However they are worded, all statements below give machine-learned estimates of the named method's results, not calculations or measurements. Some random noise has been added.

The table lists the surrogate HSE06 hybrid DFT association energy (neutral pair from neutral constituents, positive means attraction) for the germanium-cadmium pair (GeSi–CdSi) in diamond cubic Si (#227) as about 0.4 eV.
Our surrogate r2SCAN meta-GGA estimate of the segregation energy (negative when the best interface site is more stable than a site inside the semiconductor) for one selenium atom in place of a host Si atom at the interface of Yb on Si(110) (remark: an idealized interface) is -2.3 eV.
With the surrogate HSE06 hybrid DFT functional, the full dissociation energy (cost of separating the cluster into a vacancy and individual dopants, all neutral) for the vacancy-dopant cluster Be2SV in diamond-cubic germanium (Fd-3m, No. 227) works out to 3.6 eV.
The predicted pair binding energy for neutral pair from neutral constituents (> 0 is attractive) for a defect pair of vanadium at the Ge position and Mn at the Si position in zinc-blende SiGe (long-range-ordered alloy), using surrogate HSE06 hybrid DFT, is about 3.14 eV.
